Machine-learning estimates for real and hypothetical materials.

formula & functional & remark & result \\
\hline
Nb(100) (Im-3m) contact on SrMg$_2$As$_2$(10-11) (P-3m1) & ML-r2SCAN+rVV10 with HSE06 band edges & this method failed a lab check & electron barrier 0.3 eV \\
monolayer MoSi2N4 on Al(110) & ML-r2SCAN+rVV10 & - & unrelaxed work of separation 0.3 J/m² \\